| compound | method | unrelaxed work of adhesion [J/m²] |
|---|---|---|
| Ru(11-20)/monolayer PtTe2 | ML-r2SCAN+rVV10 | 3.2 |
| RhTe2/monolayer PbI2 | ML-r2SCAN+rVV10 | 0.2 |